Surrogate-model predictions:

## cubic La<sub>20</sub>Co<sub>2</sub>Ag<sub>3</sub>Pt<sub>6</sub>Au<sub>9</sub> (space group No. 229)
ML-r2SCAN meta-GGA results
spin polarisation at Fermi level: -2 %

## SrPbIn4O8 (space group R3m)
ML-r2SCAN meta-GGA results
elastic constant (C11): 180 GPa